{"formula": "amorphous Si64Gd36 oxynitride with 12% N", "xc": "an ML model of a learned potential", "ρ [g/cm3]": 3.82}
{"formula": "Cd(NH3)2F2", "sg": "C2", "xc": "ML-DFT-HSE06", "estimated electronic band gap [eV]": 5.37}
{"formula": "amorphous (In2O3)0.412(SiO2)0.397(Ga2O3)0.115(ZnO)0.076", "xc": "ML-r2SCAN+rVV10", "remark": "a learned potential made the glass", "energy of formation [eV/atom]": -2.15}
{"formula": "La3Ag3Ga2", "sg": "Pmc2_1", "xc": "ML-DFT-r2SCAN", "formation enthalpy [eV/atom]": -0.44}
{"formula": "Ti3N", "sg": "P6_322", "case": "(0001) surface", "xc": "ML-DFT-r2SCAN", "WF [eV]": 4.59}
{"formula": "EuSnNbO6", "sg": "P312", "xc": "ML-DFT-r2SCAN", "hole effective mass m_h* [m0]": 3.6}
{"formula": "In0.5Ga0.5As0.5P0.5/Hg0.3125Cd0.1875Mg0.5S0.3125Se0.6875 on Ge(110)", "xc": "ML-HSE06+SOC", "remark": "this method failed a lab check", "conduction band discontinuity ΔE_c (positive if higher in Hg0.3125Cd0.1875Mg0.5S0.3125Se0.6875) [eV]": -0.37}
{"formula": "LaScZrIr2", "sg": "I-4m2", "xc": "ML-DFT-r2SCAN", "α_V/3 at room temperature [×10⁻⁶ K⁻¹]": 7.9}
{"formula": "Sc5Rh2Si4", "sg": "Pbam", "xc": "ML-DFT-r2SCAN", "G [GPa]": 70}
{"formula": "Pnma BiCuS2(001) on P21/c Pb2O3(10-1)", "xc": "ML-r2SCAN+rVV10 with HSE06 band edges", "valence band discontinuity ΔE_v (positive if higher in BiCuS2) [eV]": 0.89}
{"formula": "CaAg3Al3", "sg": "P2_1/m", "case": "(010) surface", "xc": "ML-DFT-r2SCAN", "E_surf [J/m2]": 0.97}
{"formula": "Sc5Si3 on Si(111), with segregated Te", "xc": "ML-r2SCAN with HSE06 band edges", "remark": "this method failed a lab check", "electron Schottky barrier [eV]": 0.20}
{"formula": "Cu3Au(111)/1L WSSe (Se side down) junction", "xc": "ML-r2SCAN+rVV10 with HSE06 band edges", "remark": "this method failed a lab check", "electron Schottky barrier [eV]": 0.91}
{"formula": "Te5W4", "sg": "P2_1/m", "case": "(011) surface", "xc": "ML-DFT-r2SCAN", "E_surf [J/m2]": 0.14}
{"formula": "BeZr on amorphous HfO2 with 2 O/nm² between them", "xc": "ML-DFT-r2SCAN", "remark": "a learned potential made the glass; this method failed a lab check", "effective workfunction Φ_eff [eV]": 3.53}
{"formula": "In0.875Al0.125As/In0.1875Ga0.8125As0.0625P0.9375, pseudomorphic on GaAs0.125P0.875(001)", "xc": "ML-HSE06+SOC", "remark": "this method failed a lab check", "valence band discontinuity ΔE_v (positive if higher in In0.875Al0.125As) [eV]": 0.80}